Machine-learning estimates, not calculations

When the Pd(001)/Li2O(111) (antifluorite structure) interface is calculated with ML-predicted r²SCAN+rVV10 (remark: this method failed a lab check: a work of adhesion's change between two substrates), the interface separation energy is 0.99 J m⁻².

When the CrB(010)/Nb2B3(010) interface is calculated with ML-predicted r²SCAN+rVV10, the work of separation per unit area is 4.55 J m⁻².

When the SiTe2(10-10)/Cu(111) interface is calculated with ML-predicted r²SCAN+rVV10, the work of separation per unit area is 1.28 J m⁻².

We ran ML-predicted r²SCAN+rVV10 on Fm-3m NiSi2(111) on Fm-3m ScN(100) (remark: this method failed a lab check: work of separation) and found that its work of separation per unit area is 1.63 J m⁻².

We ran ML-predicted r²SCAN+rVV10 on the Pd7Se4(010)/AgGaSe2(101) interface (remark: this method failed a lab check: work of separation) and found that its work of separation per unit area is 1.19 J m⁻².

We ran ML-predicted r²SCAN+rVV10 on the ScB2(11-20)/Pt3Te4(0001) interface and found that its work of separation per unit area is 1.61 J m⁻².

We ran ML-predicted r²SCAN+rVV10 on the CuAu3(111)/hexagonal MoS2(0001) interface (remark: this method failed a lab check: work of separation) and found that its work of separation per unit area is 0.6 J m⁻².

We ran ML-predicted r²SCAN+rVV10 on the CdP2(100)/BaSnF6(10-10) interface and found that its work of separation per unit area is 0.32 J m⁻².

When the hexagonal NbN(10-12)/CuS2(100) interface is calculated with ML-predicted r²SCAN+rVV10, the work of separation per unit area is 4.22 J m⁻².

When the Co2Si(101)/Ti5Si3(10-11) interface is calculated with ML-predicted r²SCAN+rVV10, the work of separation per unit area is 4.75 J m⁻².

We ran ML-predicted r²SCAN+rVV10 on I4/mmm In(101) on Imma BaAg2(011) and found that its work of separation per unit area is 1.17 J m⁻².

We ran ML-predicted r²SCAN+rVV10 on the Ni3Si(100)/Cr(110) interface and found that its work of separation per unit area is 4.89 J m⁻².

When the NdCd(110)/Mg2NF(001) interface is calculated with ML-predicted r²SCAN+rVV10 (remark: this method failed a lab check: work of separation), the work of separation per unit area is 1.08 J m⁻².

When I41/a HfGeO4(112) on Cmcm CaSO4(100) is calculated with ML-predicted r²SCAN+rVV10, the work of separation per unit area is 1.29 J m⁻².

When the VNi3(112)/Ba3P14(010) interface is calculated with ML-predicted r²SCAN+rVV10 (remark: this method failed a lab check: work of separation), the work of separation per unit area is 2.19 J m⁻².

We ran ML-predicted r²SCAN+rVV10 on Cmcm ZrTe5(010) on P6222 NbSi2(0001) and found that its work of separation per unit area is 0.97 J m⁻².